Estimates, from a fitted model

For each compound: ML-estimated bandgap [eV]; ML-estimated thermal conductivity κ [W/(m K)]; ML-estimated highest optical phonon frequency [cm-1]
Ba2.7Sr0.3GaS4Cl: 3.68 0.91 389
Pb2IrO4: 0.68 1.93 650
K2CdS2O6: 5.28 1.43 1018
In4SnS7: 1.95 1.11 344
ZrSr5Si2Bi4O17: 3.44 0.96 947
Ba0.8Ca1.2C2O6: 6.53 1.57 1534
Rb0.1K0.9F: 10.24 3.10 224
K7AlRe3F31: 3.51 0.94 740
KTb0.43Sm0.57S2 (#166): 3.56 2.52 269
SrPt2N2: 0.72 9.8 711
Rb3InP2: 1.25 1.09 284
La0.8Nd0.2P: 0.44 2.00 280
Rb2Ba2GeSe5: 2.32 0.65 271
Sn0.9966Te0.97S0.03: 0.23 2.65 54.7
Ga0.2Zn0.1H0.9Ge1.8N3: 3.59 10.4 1630
KTbC2O6: 5.86 1.75 1491
CrGaS3: 1.85 3.05 430
InCl3 (#148): 4.98 1.74 311
TaTiN3: 1.30 7.2 791
SrSmCoO3S: 1.64 2.60 643
TiSiSe2: 0.64 6.6 450
CaZrO0.39S2.61: 2.36 1.65 482
Sr0.13Pb0.87S: 1.09 0.83 190
ZrS1.86Te0.14: 1.21 3.95 344